Predictions of a model fitted to DFT for possibly hypothetical materials

ML-r2SCAN+rVV10 with HSE06 band edges run on PdS2 monolayer/TiC(100) (remark: this method failed a lab check) finished: φ_Bn = 0.59 eV
ML-r2SCAN+rVV10 run on Y2MoO6(100) (C2/c)/Ca4As2O(001) (I4/mmm) (remark: this method failed a lab check) finished: work per unit area to separate the interface into two free surfaces = 1.16 J/m^2
ML-r2SCAN+rVV10 run on a-Te76Ga13Ge11 (remark: a learned potential made the glass) finished: formation energy relative to the pure elements = -0.04 eV per atom
ML-r²SCAN run on amorphous Ge5S72Se23 (remark: a learned potential made the glass) finished: DC dielectric constant = 5.25
ML-r2SCAN+rVV10 with HSE06 band edges run on monolayer ZrS3 on Au(100) (remark: this method failed a lab check) finished: φ_Bn = 0.17 eV
ML-r²SCAN run on Ag3Ru on amorphous HfO2 (remark: a learned potential made the glass) finished: work of adhesion W_ad for rigid separation = 0.60 J/m^2
ML-r2SCAN+rVV10 run on CsHgF3(100) (Pm-3m)/Ti5Si4(100) (P41212), coincidence cell 3 (remark: this method failed a lab check) finished: work per unit area to separate the interface into two free surfaces = 4.10 J/m^2
ML-r²SCAN run on TiCd2 (space group P6/mmm) finished: plasma frequency = 3.56 eV